Surrogate-model predictions

HfZrO4 (Pc), Al on Hf's site next to Zn on Hf's site, an ordered alloy by ML-estimated hybrid DFT (HSE06) -> E_bind for Fermi level at the conduction band minimum (energy cost of separating the pair) 0 eV
AlN, rhenium substituting for aluminum complexed with silicon substituting for nitrogen (Re_Al–Si_N) by surrogate hybrid DFT (HSE06) (remark: shallow levels aren't counted) -> (3+/4+) level relative to the valence band maximum 0.38 eV
2H-WSe₂, lanthanum substituting for tungsten complexed with a selenium vacancy defect (La_W–Vac_Se) by ML-hybrid DFT (HSE06) -> E_bind for Fermi level in the middle of the gap (energy cost of separating the pair) 0.85 eV
ceria (CeO₂) (Fm-3m), carbon substituting for cerium complexed with interstitial oxygen (C_Ce–Oᵢ) by surrogate hybrid DFT (HSE06) (remark: shallow levels aren't counted) -> (0/+) level's depth below the conduction band minimum 2.26 eV
Ge, substitutional antimony complexed with an interstitial cobalt atom (Sb_Ge–Coᵢ) by estimated hybrid DFT (HSE06) -> E_bind for (Sb_Ge–Coᵢ)²⁺ formed from Sb_Ge⁺ + Coᵢ⁺ (energy cost of separating the pair) -0.35 eV
BN (F-43m), fluorine substituting for nitrogen complexed with an interstitial potassium atom (F_N–Kᵢ) by estimated hybrid DFT (HSE06) -> E_bind for (F_N–Kᵢ)⁻ formed from F_N²⁻ + Kᵢ⁺ (energy cost of separating the pair) 3.2 eV
zinc blende SiC, carbon antisite on the silicon site complexed with germanium substituting for silicon (C_Si–Ge_Si) by estimated hybrid DFT (HSE06) -> E_bind for (C_Si–Ge_Si)⁰ formed from C_Si⁰ + Ge_Si⁰ (energy cost of separating the pair) 0.02 eV
monoclinic HfO₂, lutetium substituting for hafnium complexed with tin substituting for hafnium (Lu_Hf–Sn_Hf) by ML-estimated hybrid DFT (HSE06) (remark: shallow levels aren't counted) -> (3-/-) level relative to the valence band maximum 4.73 eV
MgO, boron substituting for magnesium complexed with yttrium substituting for magnesium (B_Mg–Y_Mg) by estimated hybrid DFT (HSE06) -> E_bind for neutral defects (energy cost of separating the pair) 1.46 eV
rutile GeO2 (P42/mnm), As on O's site next to Zr on Ge's site by estimated hybrid DFT (HSE06) (remark: shallow levels aren't counted) -> (+/3+) level's depth below the conduction band minimum 2.41 eV
theta-Al₂O₃ (C2/m), silicon substituting for aluminum complexed with an interstitial copper atom (Si_Al–Cuᵢ) by ML-predicted hybrid DFT (HSE06) -> E_bind for Fermi level at the valence band maximum (energy cost of separating the pair) -1.3 eV
orthorhombic YF₃ (Pnma), cobalt diffusing interstitially, neutral charge state by ML-predicted DFT (r2SCAN) -> migration barrier 0.77 eV
zincite (zinc oxide), boron-for-zinc substitution paired with a lithium-for-zinc substitution by surrogate hybrid DFT (HSE06) -> E_bind for neutral defects (energy cost of separating the pair) 3.03 eV
β-Ga₂O₃, magnesium substituting for gallium complexed with phosphorus substituting for oxygen (Mg_Ga–P_O) by ML-estimated hybrid DFT (HSE06) -> E_bind for (Mg_Ga–P_O)⁻ formed from Mg_Ga⁻ + P_O⁰ (energy cost of separating the pair) -0.26 eV
quartz (SiO₂) (P3₂21), boron substituting for silicon complexed with potassium substituting for silicon (B_Si–K_Si) by estimated hybrid DFT (HSE06) (remark: shallow levels aren't counted) -> (2-/-) level relative to the valence band maximum 2.98 eV
Si, interstitial carbon atom complexed with an interstitial manganese atom (Cᵢ–Mnᵢ) by ML-hybrid DFT (HSE06) -> E_bind for (Cᵢ–Mnᵢ)⁻ formed from Cᵢ⁻ + Mnᵢ⁰ (energy cost of separating the pair) 2.23 eV